Estimates from a network trained on simulations for materials that may not exist (not calculations):

SrMn2Zn4P2 (space group Imma), Mn migration by the vacancy mechanism, path: the easiest by ML-r²SCAN on a learned potential's paths => Em 1.34 eV
Rb2CrO4 (space group Fddd), rubidium vacancy migration, ion charge: 3, path: the easiest by ML-r²SCAN on a learned potential's paths => Em 0.60 eV
V2SiO4 (space group P2_1/m), silicon vacancy migration, ion charge: 2, path: the easiest by ML-r²SCAN on a learned potential's paths => Em 1.92 eV
Ca3GeO (space group Pm-3m), migration of the calcium interstitial, ion charge: 2, path: the easiest by ML-r²SCAN on a learned potential's paths => Em 0.24 eV